Approximate values from a learned model for materials that may not exist.

Formula & Space group & Theory & Result \\
\hline
TaNb12Pt3 & Pmmm & ML-r²SCAN & plasma frequency 2.50 eV \\
Fe1 Mn1 Ni6 & #123 & ML-r²SCAN, from the Fermi surface & mean plasma frequency 6.00 eV \\
Cu8 Ga1 Zn4 & #25 & ML-r²SCAN & plasma frequency 7.17 eV \\
Ir3 Sb1 Ti12 & #71 & ML-r²SCAN & plasma frequency 2.02 eV \\
Fe2 Pd1 Sc6 & #71 & ML-r²SCAN & plasma frequency 1.56 eV \\
Au1 Sn1 Y2 & #99 & ML-r²SCAN & plasma frequency 3.09 eV \\
Al3 Bi2 O6 Sr4 & #129 & ML-r²SCAN & plasma frequency 3.15 eV \\
LaCo & Cmcm & ML-r²SCAN & plasma frequency 2.06 eV \\
Bi3 P2 Sb1 Se2 Sn8 & #216 & ML-r²SCAN & plasma frequency 1.81 eV \\
Mg2Pd9Au & P4/mmm & ML-r²SCAN & plasma frequency 4.84 eV \\
As2 Ta1 & #62 & ML-r²SCAN+rVV10, from the Fermi surface & mean plasma frequency 2.21 eV \\
Be2 In3 Ni2 Sn3 Zr6 & #166 & ML-r²SCAN & plasma frequency 2.11 eV \\
Ac14 As7 Sb9 Sn3 & #44 & ML-r²SCAN & plasma frequency 1.19 eV \\
Ga1 Sc2 V6 & #164 & ML-r²SCAN & plasma frequency 1.93 eV \\
Ga1 Nb1 Ni2 & #225 & ML-r²SCAN+rVV10 & plasma frequency 3.88 eV \\
Ag1 Ge6 Ni1 Pd1 Si1 & #5 & ML-r²SCAN & plasma frequency 3.73 eV \\